Machine-learning estimates, not calculations

[ML-predicted HSE06] CuAu-type InGaAs2, single N interstitial next to W at a site normally held by In, an ordered alloy: binding energy (positive if they attract) (W_In(+2) + N_i(0) → W_In–N_i(+2)) = 1.22 eV